Estimated by a model fitted to DFT

Fm-3m ZrB₁₂(110)/Fm-3m TbTe(100) by ML-predicted r²SCAN+rVV10 -> ideal work of separation (W_sep) 1.9 J/m²
P-3m1 Ti₂O(01-11)/P6₃/mmc AuSn(10-10) by ML-predicted r²SCAN+rVV10 -> ideal work of separation (W_sep) 2.2 J/m²
R-3 ScCl₃(0001)/R-3m SnSb₂Te₄(0001) by ML-predicted r²SCAN+rVV10 -> ideal work of separation (W_sep) 0.2 J/m²
P6₃/mmc Ru(10-10)/Fd-3m Si(100) by ML-predicted r²SCAN+rVV10 (remark: this method failed a lab check: work of separation) -> ideal work of separation (W_sep) 4.2 J/m²
I23 Bi₁₂GeO₂₀(100)/P-42₁m BaSe₃(001) by ML-predicted r²SCAN+rVV10 -> ideal work of separation (W_sep) 0.5 J/m²
Cmcm CaTi₂O₄(001)/Cmcm CaPtO₃(110) by ML-predicted r²SCAN+rVV10 (remark: this method failed a lab check: work of separation) -> ideal work of separation (W_sep) 3.6 J/m²
P213 PdGa(100) on Pbcn W2C(111) by ML-predicted r²SCAN+rVV10 -> ideal work of separation (W_sep) 3.4 J/m²
Zn(0001) coating on polar orthorhombic hafnia-type HfO₂(100) by ML-predicted r²SCAN+rVV10 (remark: this method failed a lab check: a work of adhesion's change between two substrates) -> separation work 0.6 J/m²
Fm-3m Rh(110)/P-6m2 TaN(11-20) by ML-predicted r²SCAN+rVV10 -> ideal work of separation (W_sep) 4.2 J/m²
I4/mcm Ta2B(101) on C2/m Gd3BiO3(100) by ML-predicted r²SCAN+rVV10 (remark: this method failed a lab check: work of separation) -> ideal work of separation (W_sep) 2.9 J/m²
Im-3m K(110) on P-3m1 CaMg2N2(10-11) by ML-predicted r²SCAN+rVV10 (remark: this method failed a lab check: work of separation) -> ideal work of separation (W_sep) 0.3 J/m²
Pm-3m Po(100)/Cmc2₁ MoP₂(010) by ML-predicted r²SCAN+rVV10 -> ideal work of separation (W_sep) 0.8 J/m²